ML-r2SCAN+rVV10 gives C2H4LiO5P in No. 14 a hole mass of 14.3 m_e.
ML-r2SCAN+rVV10 predicts that NaLiPaBr6 in P-31c has a hole mass of 40 m_e.
ML-r2SCAN+U predicts that Ni(CO3)(O2) in P1 has a hole mass of 15.9 m_e.
ML-r2SCAN+rVV10 gives K2CeYTe4 in No. 10 a hole mass of 13.3 m_e.
ML-r²SCAN gives Cs3Sc2(BO3)3 in No. 167 a hole mass of 3.23 m_e.
ML-r²SCAN predicts that AlBF6 in I212121 has a hole mass of 11.0 m_e.
ML-r2SCAN+rVV10 gives Te16H36C8N9Cl3O3 in No. 2 a hole mass of 1.67 m_e.
ML-r2SCAN+U+rVV10 gives Cs2Tl2CrFeI9 in No. 187 a hole mass of 1.09 m_e.
ML-r2SCAN+U gives Fe4Sn3GeB4O16 in No. 13 a hole mass of 18.1 m_e.
ML-r²SCAN predicts that Al3O3(PO4) in No. 160 has a hole mass of 3.5 m_e.
ML-r2SCAN+rVV10 gives C12H24N6O6S4 in No. 2 a hole mass of 9.6 m_e.
ML-r2SCAN+rVV10 predicts that HgMgTe2 in P-4m2 has a hole mass of 0.64 m_e.
ML-r2SCAN+rVV10 gives As2S3 in P21/c a hole mass of 1.29 m_e.
ML-r²SCAN gives Ca3Hf2Tc2N2O10 in No. 2 a hole mass of 4.6 m_e.
ML-r²SCAN predicts that Li3NpO4(OH)2·2H2O in No. 14 has a hole mass of 8.9 m_e.
ML-r²SCAN gives Sr2GaSiN in P21/m a hole mass of 0.243 m_e.